{"formula": "GaAs1−xPx (x = 0.5)/ZnTe heterojunction (substrate: GaSb(001))", "xc": "ML-HSE06 + SOC", "remark": "this method failed a lab check", "CBO (ZnTe − GaAs0.5P0.5) [eV]": 1.12}